Neural-network predictions for possibly hypothetical materials:

With ML-HSE06 hybrid DFT, we obtain for interstitial H in Ca4Se3S in Pm-3m (remark: further charges may be stable) a transition level above valence band (+1/0) of 1.84 eV.
With ML-HSE06 hybrid DFT, we obtain for a vacant carbon site (VC) in In$_{4}$CS$_{4}$ in No. 36 (remark: further charges may be stable) a transition level above valence band (+1/0) of 1.24 eV.
With ML-r²SCAN+rVV10 with HSE06 band edges, we obtain for a zirconium-on-yttrium substitution (ZrY) in Y$_{3}$Au$_{3}$Bi$_{4}$ in No. 220 (remark: further charges may be stable) a transition level above valence band (+1/0) of 0.74 eV.
Calculations on a native chlorine interstitial ($\mathrm{Cl_{i}}$) in CsRbCd$_{2}$Cl$_{6}$ in No. 150 with ML-HSE06 hybrid DFT (remark: further charges may be stable) yield a transition level above valence band (+1/0) of 1.51 eV.
Calculations on a tin-on-gallium substitution (SnGa) in Rh2O3(II)-type Ga$_{2}$O$_{3}$ with ML-r²SCAN with HSE06 band edges (remark: further charges may be stable) yield a transition level above valence band (+1/0) of 4.32 eV.
Calculations on Al on Zn's site in Hg2CdZnS4 in I-42m with ML-r²SCAN with HSE06 band edges (remark: further charges may be stable) yield a transition level above valence band (+1/0) of 1.35 eV.
With ML-HSE06 hybrid DFT, we obtain for Te on Mg's site in Mg8Te7Se in F-43m (remark: further charges may be stable) a transition level above valence band (+1/0) of 0.83 eV.
Calculations on a chlorine-on-oxygen substitution (ClO) in BaO in No. 194 with ML-HSE06 hybrid DFT (remark: further charges may be stable) yield a transition level above valence band (+1/0) of 3.83 eV.
With ML-HSE06 hybrid DFT, we obtain for a fluorine-on-sulfur substitution (FS) in SrLuAgS$_{3}$ in No. 1 (remark: further charges may be stable) a transition level above valence band (+1/0) of 2.05 eV.
Calculations on a zinc-on-magnesium antisite (ZnMg) in Mg$_{3}$ZnO$_{4}$ in No. 123 with ML-HSE06 hybrid DFT (remark: further charges may be stable) yield a transition level above valence band (+1/0) of 0.21 eV.
Calculations on an indium-on-cadmium substitution (InCd) in Cd$_{4}$TeS$_{3}$ in No. 156 with ML-HSE06 hybrid DFT (remark: further charges may be stable) yield a transition level above valence band (+1/0) of 0.90 eV.
With ML-r²SCAN with HSE06 band edges, we obtain for Ge on P's site in KP2 in I4122 (remark: further charges may be stable) a transition level above valence band (+1/0) of 0.40 eV.